Task: estimate the ML-r2SCAN+rVV10, against HSE06's band edges result for a P-for-S substitution in BaSrZr2SeS5 (No. 26).
Answer: energy separation between the deepest defect level and the nearest band edge 0.60 eV

Q: What does ML-r2SCAN meta-GGA give for Mn5Ru24 (No. 217)?
A: The electron spin polarisation at ε_F is 5 %.

Q: What does ML-HSE06 + SOC give for the interface of Zn0.1875Cd0.8125Se with In0.4375Ga0.5625Sb, strained to InAs (001)?
A: The predicted band gap of the second layer is 0.342 eV.

Task: estimate the ML-r2SCAN+rVV10 result for Ra2SeS (R-3m).
Answer: E_CB2 − E_CB1 2.43 eV

Task: estimate the ML-HSE06 hybrid DFT result for C12H11IO4S (No. 2).
Answer: predicted energy gap including spin-orbit interaction 3.92 eV

Task: estimate the ML-r2SCAN meta-GGA result for WNb6Cr (No. 123).
Answer: optical reflectivity R at 633 nm 60.6 %

Task: estimate the ML-r2SCAN shifted to the HSE06 gap result for BaV2O6 (No. 60).
Answer: long-wavelength refractive index 2.19

Q: What does ML-r2SCAN meta-GGA give for HfTi2Pt2CuInGa2 (No. 25)?
A: The elastic modulus is 157 GPa.

Task: estimate the ML-r2SCAN+rVV10 result for Y3Rh2Bi4 (C2/m).
Answer: solar absorptivity of the opaque material 48.1 %

Task: estimate the ML-r2SCAN meta-GGA result for FrTa(PO4)2 (No. 12).
Answer: ρ 4.53 g/cm3

Task: estimate the ML-r2SCAN meta-GGA result for Au5Sb2Sn2 (No. 123).
Answer: E_form (SOC) 0.03 eV/atom

Q: What does ML-HSE06 hybrid DFT give for PbSrRe2O6 (No. 225)?
A: The maximum magnetic moment on an individual atom is 1.03 μ_B.